In0.6875Ga0.3125As0.75Sb0.25/InAs0.375P0.5Sb0.125 heterojunction, (001) orientation, at the in-plane lattice constant of GaSb | ML-HSE06 + spin-orbit coupling (remark: this method failed a lab check) | valence band offset E_v(first layer) − E_v(second layer) 0.2 eV
Al3 Ga3 N8 Sc2 (#186) | ML-DFT-r2SCAN | conduction-band effective mass 0.6 m₀